All results below come from a machine-learned surrogate that estimates what the named method would give; none is a calculation or measurement. Some random noise has been added.

Applied to a single Mg atom replacing Si at the plane of contact between amorphous Zr₀.₉Al₀.₁O₁.₉₅ and Si(001) (remark: an idealized interface; a learned potential made the glass), ML-predicted DFT-r2SCAN gives the segregation energy (dopant energy at the best interface site minus that inside the semiconductor) as -0.78 eV.
ML-predicted DFT-HSE06 complex binding energy (positive if bound) for neutral pair from neutral constituents for Au on a lattice site paired with S on a lattice site (AuGe–SGe) in Ge: about 2.1 eV.
The predicted relaxed work of separation for W(110) deposited over 1.1e15 O atoms per square centimetre on S-ended Ti₂SC(0001) (remark: not checked against measurements), using ML-predicted DFT-r2SCAN, is about 0.0 J/m^2.
Based on ML-predicted DFT-r2SCAN, the separation energy per unit area (after relaxation, impurity kept on the side that minimizes the energy) for Ag(001) on WO₂(111) with 1.8 O atoms per square nanometre between them (remark: not checked against measurements) is estimated at 0.6 J/m^2.
The ML-predicted DFT-HSE06 capture energy (drop in energy on adding one neutral interstitial to the neutral cluster) for the Ru interstitial bound to the vacancy-centred Ga2V cluster in diamond-cubic germanium is 3.7 eV.
Entry for the Pt(111)/WO₃(010) boundary decorated with an amount of B equivalent to 1 ML (remark: not checked against measurements): ML-predicted DFT-r2SCAN interfacial work of separation (both surfaces relaxed, impurity retained by the one that binds it more strongly) = about 1.1 J/m^2.
The short answer is that the ML-predicted DFT-r2SCAN relaxed adhesion energy (work per area to split the interface, minimized over which surface keeps the impurity) for the TiN(001)/MoSi₂(001) boundary decorated with a sheet density of 7.3e14 H atoms per cm² (remark: not checked against measurements) is about 0.92 J/m^2.
Question: For Se on a host lattice site at the interface between YSi and SiGe(001) (remark: an idealized interface), what is the bulk-to-interface segregation energy in ML-predicted DFT-r2SCAN? Answer: -3.7 eV.
ML-predicted r2SCAN+rVV10 | the Pd(111)/TiN(110) boundary decorated with 3.4 atoms/nm² of F (remark: this method has passed no lab check, and failed one on pairs that react) | relaxed separation work (lower of the values for leaving the impurity on the film or on the substrate) | 1.46 J/m^2
In ML-predicted DFT-HSE06, the association energy for neutral pair from neutral constituents (isolated defects minus complex) associated with platinum incorporated on the germanium sublattice paired with iron incorporated on the silicon sublattice (PtGe–FeSi) in zincblende Si0.5Ge0.5 (F-43m, atomically ordered alloy) is 0.8 eV.
For the relaxed film-substrate work of separation of the interface between Rh(111) and OsO₂(101) containing F at a coverage of 1/4 ML (remark: this method has passed no lab check, and failed one on pairs that react), ML-predicted r2SCAN+rVV10 yields 1.41 J/m^2.
In the ML-predicted DFT-r2SCAN description of one Hf atom in an interstitial position at the boundary between Si(001) and a film of amorphous Zn₀.₇Zr₀.₃O₁.₃ (remark: an idealized interface; a learned potential made the glass), the segregation energy (minimum dopant energy over interface sites minus its energy within the semiconductor) is -2.4 eV.
The ML-predicted DFT-r2SCAN functional places the relaxed film-substrate work of separation for Mo(110) in contact with baddeleyite-structured HfO₂(111) across an interface containing 10.3 atoms/nm² of H (remark: not checked against measurements) at 0.6 J/m^2.
As for the Y/Si(001) heterointerface hosting one Be atom in place of a host Si atom (remark: an idealized interface), the bulk-to-interface transfer energy (dopant energy at the best interface site minus that in the semiconductor) with ML-predicted DFT-r2SCAN comes out at -1.7 eV.
With exchange and correlation described by ML-predicted DFT-HSE06, the E_b (> 0 is attractive) for neutral defects for Fe on Ge's site next to interstitial W in zinc-blende SiGe (F-43m, an ordered alloy) is 2.1 eV.
The segregation energy per atom (most stable interface position minus a position inside the semiconductor) that ML-predicted DFT-r2SCAN assigns to VRh (relaxed from COD 1523175) on Si(001) with substitutional Be at the interface (remark: an idealized interface) is about -1.6 eV.
The sequential binding energy (energy with which the preformed neutral cluster holds one further neutral interstitial) for vanadium at an interstitial site held at a vacant site bordered by two N in substitutional positions in diamond cubic Si (Fd-3m), according to ML-predicted DFT-HSE06, is about 2.25 eV.
This section concerns H_Ge–Ag_Ge in zincblende Si₀.₅Ge₀.₅ (chemically ordered alloy), whose association energy (positive = bound) for neutral pair from neutral constituents in ML-predicted DFT-HSE06 is about 1.4 eV.
